All values below are estimates from a machine-learned model of what the named method would give, not calculations or measurements. Some random noise has been added.

As for the H_{N}-S_{N} associate in gallium nitride, the pairing energy (neutral defects, > 0 is attractive) with ML-hybrid DFT (HSE06) comes out at about 2.0 eV.
ML-hybrid DFT (HSE06) binding energy (positive if they attract) (between neutral defects) for the vacancy–Cd complex (Va$_\text{O}$–Cd$_\text{La}$) in rhombohedral lanthanum aluminate: about 4.2 eV.
For reference, the ML-hybrid DFT (HSE06) association energy for neutral defects (positive means attraction) for the antimony-selenium pair (Sb_O–Se_O) in cubic Sc2O3 is 0.2 eV.
The E_bind (neutral defects, energy cost of separating the pair) for Cu on Ti's site next to Ge on Ti's site in rutile TiO2 (P42/mnm), according to ML-hybrid DFT (HSE06), is about 0.20 eV.
[ML-hybrid DFT (HSE06)] The pairing energy for neutral defects (energy cost of separating the pair) for a vacancy of O next to Ni on Mg's site in MgO (Fm-3m) is about 2.1 eV.
If ML-hybrid DFT (HSE06) is used for Ga on Si's site next to interstitial Zr in ZrSiO4 (I41/amd), the resulting complex binding energy (neutral pair from neutral constituents, positive = bound) is about 6.8 eV.
Our ML-hybrid DFT (HSE06) estimate of the binding energy of the complex (positive = bound) for neutral defects for a defect pair of a bromine-on-arsenic substitution and an antimony-on-indium substitution in CuAu-I ordered As₂GaIn (P4̄m2, ordered alloy) is 0.4 eV.
For a system consisting of the Zr-Cu pair (Zr_i–Cu_i) in rutile tin dioxide, the ML-hybrid DFT (HSE06) pairing energy for neutral defects (positive = bound) is -0.3 eV.
For a nearest-neighbor B_i–B_i pair in ceria (CeO2), we find the ML-hybrid DFT (HSE06) binding energy (positive if they attract) (between neutral defects) to be 0.9 eV.
Entry for the (C_Zn + Ba_Zn) complex in cubic ZnSe: ML-hybrid DFT (HSE06) binding energy (neutral defects, positive = bound) = 1.26 eV.
This section concerns the Oᵢ–Cl_O pair in cassiterite (SnO₂), whose E_b for neutral pair from neutral constituents (isolated defects minus complex) in ML-hybrid DFT (HSE06) is 0.7 eV.
